Machine-learning estimates, not calculations

According to ML-predicted r²SCAN+rVV10, Fm-3m NiSi2(111) on P21/m TiS3(10-1) (remark: this method failed a lab check: work of separation) has an interfacial work of separation of 0.89 J m⁻². At the ML-predicted r²SCAN+rVV10 level, a hexagonal Be(10-11)/rhombohedral BaGeF6(11-20) stack (remark: this method failed a lab check: work of separation) shows an interfacial work of separation of 0.71 J m⁻². At the ML-predicted r²SCAN+rVV10 level, a tetragonal ScVO4(101)/tetragonal BaMoO4(001) stack shows an interfacial work of separation of 1.02 J m⁻². At the ML-predicted r²SCAN+rVV10 level, an α-W(110)/monoclinic PaOBr3(10-1) stack (remark: this method failed a lab check: work of separation) shows an interfacial work of separation of 0.77 J m⁻². At the ML-predicted r²SCAN+rVV10 level, a hexagonal Hf5Ge3(10-10)/body-centered tetragonal In(101) stack shows an interfacial work of separation of 2.53 J m⁻². According to ML-predicted r²SCAN+rVV10, a perovskite NdGaO3(001)/cubic BP(110) stack has an interfacial work of separation of 2.24 J m⁻². At the ML-predicted r²SCAN+rVV10 level, a hexagonal Mg(10-11)/tetragonal AgInSe2(103) stack (remark: this method failed a lab check: work of separation) shows an interfacial work of separation of 1.37 J m⁻². At the ML-predicted r²SCAN+rVV10 level, the AgMg(110)/ZrC(110) (rock salt type) interface (remark: this method has passed no lab check, and failed one on pairs that react) shows an interfacial work of separation of 2.49 J m⁻².